A fitted model's guesses for possibly hypothetical materials (not simulated directly).

ML-DFT-r2SCAN predicts that PtSn5 [I4/mcm] has an estimated band gap of 0.00 eV.